Values estimated by a neural network for possibly hypothetical materials

compound	symmetry	system	functional	remark	result
film of TiN(001) on BaWO$_{4}$(001) (scheelite type)	-	-	ML-r2SCAN+rVV10 with HSE06 band edges	-	E$_{c}$ − E$_{F}$ at the interface 1.02 eV
1L-PtS$_{2}$/CuZn(110)	-	-	ML-r2SCAN+rVV10	-	unrelaxed interfacial cleavage energy 0.99 J/m^2
ZrRaO$_{3}$	P4mm	$\mathrm{v_{Ra}}^{0}$, Ra-rich limit	ML-r²SCAN	-	formation enthalpy 9.13 eV
Be$_{3}$Pb electrode on a-HfSiO$_{4}$	-	-	ML-r²SCAN	a learned potential made the glass; this method failed a lab check	effective gate work function φ$_{m}$,eff 4.02 eV
film of Al(111) on Zr-terminated Zr$_{2}$SnC(0001) (211 MAX type)	-	-	ML-r2SCAN+rVV10	this method failed a lab check	work of interfacial separation per unit area 3.48 J/m^2
Au(S) alloy at 900 K	-	-	ML-r²SCAN	-	grain boundary segregation free energy -0.64 eV
Sr3Fe2Hf5N10	P21/m	(100) surface	ML-r²SCAN	-	r2SCAN E$_{ad}$(OH) -1.54 eV
Nb$_{3}$I$_{8}$ in bilayer form	-	-	ML-r2SCAN+rVV10	this method failed a lab check	separation work 0.246 J/m^2
stannite InZn$_{2}$CuSe$_{4}$	-	-	ML-r2SCAN+rVV10	-	κ$_{L}$ (avg., isotopically pure, 300 K, r2SCAN-BTE) 8.9 W/m-K
film of Ba(110) on N-terminated TaN(11−21) (ε-TaN structure)	-	-	ML-r2SCAN+rVV10	this method failed a lab check	work of interfacial separation per unit area 1.95 J/m^2
amorphous Se52Sr32Al16 oxide	-	-	ML-r²SCAN	a learned potential made the glass	E$_{form}$ -2.26 eV per atom
BaLa$_{2}$H$_{10}$C$_{14}$S$_{9}$	C2/m	-	ML-r²SCAN	-	bulk modulus 29.2 GPa
Nb3Ga4	Immm	(001) surface	ML-r²SCAN	-	vacuum work function 4.15 eV
hexagonal Zn(0001)/orthorhombic AlGaN$_{2}$(010) [wurtzite (10-10)], lattice match 3	-	-	ML-r2SCAN+rVV10 with HSE06 band edges	this method failed a lab check	E$_{c}$ − E$_{F}$ at the interface 1.94 eV
Bi$_{4}$As$_{3}$	R-3m	$\mathrm{v_{Bi}}^{0}$, Bi-rich limit	ML-r2SCAN+rVV10	-	formation enthalpy 0.60 eV
Cu$_{13}$Fe$_{4}$Yb$_{3}$B$_{4}$	P-42$_{1}$m	-	ML-r²SCAN	-	plasma energy ħω_p 2.06 eV